interface of β-Ga₀.₅Al₁.₅O₃ with β-Ga₂O₃, (−201) orientation, at the in-plane lattice constant of β-Al₀.₅Ga₁.₅O₃ | an ML model of a dielectric-dependent hybrid with spin–orbit coupling (remark: this method failed a lab check) | electron barrier from the first layer into the second -1.25 eV
interface of Bi₀.₅La₀.₅ScO₃ with lanthanum scandate, (001) orientation, at the in-plane lattice constant of AgNbO₃ | an ML model of a dielectric-dependent hybrid with spin–orbit coupling (remark: this method failed a lab check) | electron barrier from the first layer into the second 1.60 eV